Au3HfIr2 (Cmmm) / ML-r²SCAN / enthalpy of formation -0.3 eV atom⁻¹
Bi2PtO4 (P4/ncc), (001) surface / ML-r2SCAN+rVV10 / surface energy 0.7 J/m2